Machine-learning estimates, not calculations

According to ML-predicted r²SCAN+rVV10, Pd₂Si(112̄1) covered by Al(111) (remark: this method has passed no lab check, and failed one on pairs that react) has a work of separation of 2.7 J/m².

According to ML-predicted r²SCAN+rVV10, cubic C(110) covered by C49 ZrSi₂(001) (remark: this method failed a lab check: work of separation) has a work of separation of 4.18 J/m².

According to ML-predicted r²SCAN+rVV10, WC-terminated W₂C(110) covered by Ni(001) (remark: this method has passed no lab check, and failed one on pairs that react) has a work of separation of 4.37 J/m².

At the ML-predicted r²SCAN+rVV10 level, Pnma GeS(100) on P4/mbm RbAlF4(111) shows a work of separation of 0.26 J/m².

According to ML-predicted r²SCAN+rVV10, Ru(0001) on PtSi(210) (MnP structure) (remark: this method has passed no lab check, and failed one on pairs that react) has a work of separation of 3.34 J/m².

According to ML-predicted r²SCAN+rVV10, Pu2C3-type Y₂C₃(110) covered by body-centered tetragonal In(110) has a work of separation of 1.77 J/m².

At the ML-predicted r²SCAN+rVV10 level, body-centered tetragonal In(001) covered by β-W(100) shows a work of separation of 2.98 J/m².

At the ML-predicted r²SCAN+rVV10 level, I4/mmm Gd2BiO2(001) on Fm-3m Ag(100) shows a work of separation of 2.07 J/m².

At the ML-predicted r²SCAN+rVV10 level, cubic CoSi₂(110) covered by B2 VTc(111) shows a work of separation of 4.5 J/m².

At the ML-predicted r²SCAN+rVV10 level, P4/mmm FeNi(101) on P63/mmc PtSn(10-10) shows a work of separation of 2.36 J/m².

At the ML-predicted r²SCAN+rVV10 level, cubic SiC₂N₄(111) covered by hexagonal Nb₄AlC₃(0001) (remark: this method failed a lab check: work of separation) shows a work of separation of 1.99 J/m².

According to ML-predicted r²SCAN+rVV10, Pm-3m Ti3AlC(100) on Fm-3m Pt(100) has a work of separation of 5.41 J/m².

At the ML-predicted r²SCAN+rVV10 level, P4/nmm AcOCl(001) on I-42d AgGaSe2(110) shows a work of separation of 0.42 J/m².

At the ML-predicted r²SCAN+rVV10 level, Pm-3m TiRu(100) on Fm-3m HgF2(110) (remark: this method failed a lab check: work of separation) shows a work of separation of 5.27 J/m².

According to ML-predicted r²SCAN+rVV10, P213 CoSi(110) on Fm-3m Au(110) has a work of separation of 2.55 J/m².

According to ML-predicted r²SCAN+rVV10, Fm-3m Ni(100) on R-3c LaCuO3(01-12) has a work of separation of 3.79 J/m².